Estimates for ideal, clean interfaces

crystal & theory & remark & work of interfacial separation [J/m^2] \\
\hline
Cmcm Fe3Al2Si4(010) on P3121 Te(10-10) & ML-predicted r²SCAN+rVV10 & this method failed a lab check: work of separation & 2.07 \\